Output of a DFT surrogate for real and hypothetical materials

## TlAlGeS3 (No. 11), cerium dopant on a germanium site
ML-r2SCAN with HSE06 band edges results
remark: further charges may be stable
(1+/0) level relative to the valence band maximum: 0.8 eV

## Ag1 In1 S2 (No. 122), strontium-on-silver substitution (SrAg)
ML-r2SCAN with HSE06 band edges results
remark: further charges may be stable
(1+/0) level relative to the valence band maximum: 1.4 eV

## Ga2 S2 Te1 (No. 9), rhodium-on-gallium substitution (RhGa)
ML-r2SCAN+rVV10 with HSE06 band edges results
remark: further charges may be stable
(1+/0) level relative to the valence band maximum: 0.4 eV

## C1 O3 Zn1 (No. 167), aluminum-on-zinc substitution (AlZn)
ML-r2SCAN with HSE06 band edges results
remark: further charges may be stable
(1+/0) level relative to the valence band maximum: 5.1 eV